Crystal, Space group, Case, Functional, Remark, Result
Co, P63/mmc, dilute Zr solute, ML-DFT (r2SCAN), -, enthalpy of solution from the pure element 0.28 eV
LuRh2 (110) [Fd-3m]/zirconium disulfide (0001) [P-3m1], -, -, ML-r2SCAN+rVV10, this method failed a lab check, interface separation energy 1.81 J m-2
Cr2Cu2Ge7, C2/m, -, ML-DFT (r2SCAN), -, compression modulus 83 GPa
BaCrSe2, P4/nmm, -, ML-r2SCAN+rVV10, -, ΔEf -1.55 eV per atom
arsenopyrite-type RhSb2, -, "Sr_Sb center, in the growth regime where the defect forms most readily", ML-r2SCAN with HSE06 band edges, further charges may be stable, ΔHf (EF = E_VBM + Eg/2) 2.03 eV
MnTi3N3, P4/nmm, -, ML-DFT (r2SCAN), -, estimated energy gap 0.00 eV
CaH2P4O12, P4/nbm, -, ML-DFT (r2SCAN), -, optical permittivity ε_opt 2.47
InP2O2N3, P21/c, -, ML-DFT (r2SCAN), -, ΔEf -1.15 eV per atom